Calculated results with some random noise added

Calculations on Zn replacing a Ga atom paired with a Ga vacancy in In0.5Ga0.5As, with In and Ga in alternate (001) planes (the real alloy is mostly random) with approximate HSE06 (remark: Zn_Ga–v_Ga(-2) is lower with its parts further apart; the host may rearrange around Zn_Ga–v_Ga(-2); Zn_Ga–v_Ga can rearrange into a lower defect; at or just beyond a band edge in HSE06) yield an energy of the -2/-3 transition below the conduction band bottom of 0.35 eV.